Crystal  Space group  Case  Functional  Remark  Result
C20H40MgN6O8  P-1, #2  -  ML-HSE06  -  predicted direct gap Eg^dir 5.21 eV
Ba6Hf9N16  I-42m, #121  -  ML-HSE06  -  theoretical density 8.25 g cm⁻³
In2SnTe4  I-42m, #121  -  ML-r2SCAN+rVV10  -  heat of formation with spin-orbit effects included -0.27 eV/atom
Li2CN2  I4/mmm, #139  antimony substituting for nitrogen  ML-HSE06  further charges may be stable  donor level (+/0) below Ec 3.65 eV
Cu4Ti  Immm, #71  -  ML-r2SCAN  -  DOS(EF) (with SOC) 0.500 per eV per atom
AlGa3Pd2O9  R-3c, #167  -  ML-r2SCAN  -  me*[001] 2.27 m_0
NiB contact to GaN (0001)  -  -  ML-r2SCAN with HSE06 band edges  this method failed a lab check  Schottky barrier to the valence band 1.87 eV
C2/m AlNbO4(001) on P42/mnm CoF2(100), fit 3  -  -  ML-r2SCAN+rVV10  -  interface dipole potential -0.63 eV